Q: What does ML-r2SCAN give for the La–Ta antisite pair in IrK7LaO24Ta7 (R3m) (charge: 0)?
A: The energy to exchange two nearby atoms is 3.69 eV.

Q: What does an ML model of the study of a defect (r2SCAN, against HSE06's band edges, with one trapped carrier's self-interaction removed) give for C(i) in La3O6Sc (Cmc21) (remark: further charges may be stable)?
A: The defect's formation energy in mid-gap, under the growth that favours it is 3.27 eV.

Q: What does ML-r2SCAN give for the Zn–Ni antisite pair in NiScZn2 (Cmcm) (charge: 0)?
A: The energy to exchange two nearby atoms is 0.66 eV.

Task: estimate the ML-r2SCAN result for MgV3Ru2S6O7 (P321) (remark: without LO-TO splitting).
Answer: highest zone-center phonon frequency 809 cm-1

Q: What does ML-r2SCAN+rVV10 give for a P4/nmm ZrSiSe (001)/Fm-3m CaO (100) stack (remark: this method failed a lab check)?
A: The work of separation is 0.41 J/m².

Task: estimate the ML-r2SCAN with HSE06 band edges result for Al(i) in AgAlSe2 (I-42d) (remark: further charges may be stable).
Answer: transition level above valence band (0/-1) 2.21 eV

Q: What does ML-r2SCAN+rVV10 with HSE06 band edges give for P4/mbm Nb3B2 (100)/P-3m1 SrMg2As2 (10-11) (remark: this method failed a lab check)?
A: The electron barrier is 0.40 eV.

Q: What does ML-r2SCAN give for BeCaO8Si2Sr2(10-10) surface (P-3m1) (from the bulk band edges)?
A: The ionization energy is 4.75 eV.